All results below come from a machine-learned surrogate that estimates what the named method would give; none is a calculation or measurement. Some random noise has been added.

We report the estimated r2SCAN+rVV10 relaxed film-substrate work of separation for Mo (110) on Y2O3 (110) with 1.4e15 phosphorus atoms per square centimetre trapped beneath the film (remark: this method failed a lab check: a work of adhesion's change between two substrates) as 0.96 J m⁻².
For the interface between Os (0001) and MoN (10-10) containing sulfur at a coverage of 0.85 ML (remark: this method has passed no lab check, and failed one on pairs that react), the film-substrate work of separation (including relaxation, with the impurity remaining on the surface where it is more stable) at the estimated r2SCAN+rVV10 level of theory is 1.65 J m⁻².
Here the interfacial work of separation for the Cr (110)/Pb-terminated PbTiO3 (100) stack with a sheet density of 6.1e14 nitrogen atoms per cm² between the layers (remark: this method failed a lab check: a work of adhesion's change between two substrates) is given by estimated r2SCAN+rVV10 as 1.0 J m⁻².
Checked the estimated r²SCAN film-substrate work of separation (including relaxation, with the impurity remaining on the surface where it is more stable) for polar orthorhombic hafnia-type HfO2 (210) covered first with 10.5 atoms/nm² of boron and then with Pd (111) (remark: not checked against measurements) and got about 1.1 J m⁻².
[estimated r²SCAN] The relaxed work of separation (impurity left on the energetically preferred surface) for Ta (110) on ZrN (001) with 6.7 atoms/nm² of hydrogen where the two meet (remark: not checked against measurements) is 1.8 J m⁻².
Estimated relaxed film-substrate work of separation for a layer of Ir (111) on a substrate of B-terminated VB2 (0001) with 13.0 carbon atoms per square nanometre sandwiched between them (remark: not checked against measurements) (estimated r²SCAN): 2.48 J m⁻².
